Throughout this document, values are a machine-learned model's estimates of what the named functional would produce, not calculations or measurements. Some random noise has been added.

In this work, the relaxed work of adhesion for the Zn(0001)/V-terminated A15-type V3Si(111) interface with S at a dose of 1.1e15 cm^-2 (remark: this method has passed no lab check, and failed one on pairs that react) at the surrogate r2SCAN+rVV10 level is 0.8 J/m².
This section concerns interstitial Li at the Si(001) face beneath a layer of Tl (remark: an idealized interface), whose segregation energy per atom (most stable interface position minus a position inside the semiconductor) in surrogate DFT (r2SCAN) is -0.64 eV.
For a system consisting of interstitial Sc next to interstitial vanadium in zinc-blende SiGe (F-43m, an ordered alloy), the surrogate hybrid DFT (HSE06) binding energy of the complex (neutral pair from neutral constituents, positive if bound) is about 0.8 eV.
[surrogate hybrid DFT (HSE06)] The binding energy (positive if they attract) (between neutral defects) for Au on Si's site next to Cd on Si's site in zinc-blende SiGe (F-43m, an ordered alloy) is 0.41 eV.
This section concerns a defect pair of a selenium substitutional and a strontium substitutional (SeGe–SrGe) in diamond-cubic Ge, whose binding energy (positive if they attract) (between neutral defects) in surrogate hybrid DFT (HSE06) is about 2.54 eV.
For substitutional C on the Ge site where ZrGe meets Ge(110) (remark: an idealized interface), surrogate DFT (r2SCAN) gives the segregation energy (negative when the best interface site is more stable than a site inside the semiconductor) as about -0.73 eV.
Next is the Zn-on-Si substitution at the interface of Hf4CuSi4 on SiGe(110) (remark: an idealized interface), where surrogate DFT (r2SCAN) puts the bulk-to-interface transfer energy (dopant energy at the best interface site minus that in the semiconductor) at about -1.3 eV.
[surrogate hybrid DFT (HSE06)] The binding energy of the complex for neutral pair from neutral constituents (positive if bound) for the complex formed by a Ge vacancy and a W-for-Ge substitution in zinc-blende Si0.5Ge0.5 (ordered alloy) is 1.65 eV.
